Provenance: each value below was estimated by a machine-learned model emulating the named method, and none was calculated or measured. Some random noise has been added.

Turning to interstitial N and one H atom in place of a host O atom on neighbouring sites in TiO2 (I41/amd), the ML-predicted HSE06 pairing energy (isolated neutral defects minus neutral pair, positive if bound) amounts to about 1.6 eV.
Note on Au at an interstitial site immediately neighbouring Ru at a site normally held by Ge in germanium: association energy (energy released on pairing, with all species neutral) with ML-predicted HSE06 is 1.1 eV.
For the Ag(111)-on-Ca-ended CaSnO3(010) (orthorhombic perovskite structure) interface carrying N at 2.1 atoms per nm² (remark: this method failed a lab check: a work of adhesion's change between two substrates), we find the ML-predicted r2SCAN+rVV10 work of separation after relaxation to be about 0.9 J/m².
The ML-predicted HSE06 number for the pair binding energy of one Pd atom in an interstitial position next to the Cd_Si substitutional defect in silicon (remark: all defects neutral) is about 1.9 eV.
Note that the ML-predicted r2SCAN segregation energy (energy change on moving the dopant from inside the semiconductor to its most stable interface site) for Li on Ge(110) with S on the Ge sublattice at the interface (remark: an idealized interface) is about -3.85 eV.
For reference, the ML-predicted HSE06 pair binding strength (energy by which the neutral pair lies below its separate neutral constituents) for a single B atom replacing Si in the first coordination shell of one Cl atom in place of a host O atom in HfSiO4 (I41/amd) is 6.84 eV.
Next is Mo at an interstitial site in the interfacial region of Sb/Si(110) (remark: an idealized interface), where ML-predicted r2SCAN puts the energy of segregation (dopant at the optimal interface site minus dopant in the semiconductor) at -0.4 eV.
[ML-predicted HSE06] The binding energy (cost of moving the two defects far apart, all species neutral) for the Cr interstitial immediately neighbouring one C atom in place of a host Ti atom in rutile TiO2 is about 0.9 eV.
In the ML-predicted r2SCAN description of an interface between VPt2 and Si(110) containing one Ga atom in place of a host Si atom (remark: an idealized interface), the segregation energy (dopant energy at the best interface site minus that inside the semiconductor) is -1.3 eV.
Question: For a complex of Al on the Ge sublattice and Al occupying one Ge site at nearest-neighbour separation in SiGe, ordered as zinc blende (the real alloy is random), what is the pairing energy (isolated neutral defects minus neutral pair, positive if bound) in ML-predicted HSE06? Answer: about 0.5 eV.
The ML-predicted HSE06 data give the binding energy (separated minus paired, all defects neutral) for Cr substituting for Ga next to Cr at an interstitial site in GaAs (F-43m) as about 1.83 eV.
In ML-predicted r2SCAN+rVV10, the work of adhesion (energy per area to part the interface into relaxed surfaces, leaving the impurity where the energy is lower) associated with NiAl(110) in contact with N-ended TaN(10-12) (tungsten carbide structure) across an interface containing 5.8 atoms of F per square nanometre (remark: this method has passed no lab check, and failed one on pairs that react) is 0.81 J/m2.
Question: For one Mo atom in place of a host Cd atom and a single Ru interstitial on neighbouring sites in CdTe (F-43m), what is the neutral-pair binding energy (positive when the pair is more stable than its separate neutral parts) in ML-predicted HSE06? Answer: 2.6 eV.
For the Ba_In substitutional defect adjacent to the Pt interstitial in zinc-blende InP, we find the ML-predicted HSE06 binding energy (cost of moving the two defects far apart, all species neutral) to be 1.86 eV.
The ML-predicted r2SCAN+rVV10 functional places the relaxed work of separation for Na(110) on ZrO2(111) (baddeleyite structure) with 1.0e15 atoms/cm² of Al trapped beneath the film (remark: this method failed a lab check: a work of adhesion's change between two substrates) at 0.75 J/m2.
The pairwise binding energy obtained with ML-predicted HSE06 for Cd on a host lattice site in the first coordination shell of Li occupying one Si site in silicon (remark: all defects neutral) is about 1.5 eV.
